README: all listed values are machine-learned estimates of what the stated method would give and should not be cited as calculations or measurements. Some random noise has been added.

For the complex binding energy (neutral pair from neutral constituents, energy released on pairing) for a defect pair of arsenic on the oxygen site and sodium on the zinc site in indium gallium zinc oxide (InGaZnO4) (P2/m, #10, ordered alloy phase), the surrogate hybrid DFT (HSE06) value is 0.83 eV.
The entry for Se on O's site next to Sr on Y's site in cubic Y2O3 (Ia-3) records the surrogate hybrid DFT (HSE06) binding energy (positive if they attract) (between neutral defects) as about 0.5 eV.
Note on Bi on P's site next to interstitial Nb in zinc-blende InP (F-43m): pairing energy for neutral pair from neutral constituents (> 0 is attractive) with surrogate hybrid DFT (HSE06) is 0.3 eV.
Surrogate hybrid DFT (HSE06) pair binding energy (neutral pair from neutral constituents, energy cost of separating the pair) for Li on Si's site next to Zn on N's site in Si2N2O (Cmc21): 7.5 eV.
Surrogate hybrid DFT (HSE06) | the cobalt-gallium pair (Coᵢ–Ga_{Zr}) in baddeleyite (ZrO₂) | binding energy (positive if they attract) (between neutral defects) | about 4.1 eV
For the (F_O + N_O) complex in α-tin(II) oxide, the pair binding energy (neutral defects, positive if bound) expected from surrogate hybrid DFT (HSE06) is 1.0 eV.
For the cobalt-cobalt pair (Coᵢ–Co_Mo) in 2H-MoS₂, the surrogate hybrid DFT (HSE06) binding energy of the complex for neutral pair from neutral constituents (positive = bound) is 1.34 eV.
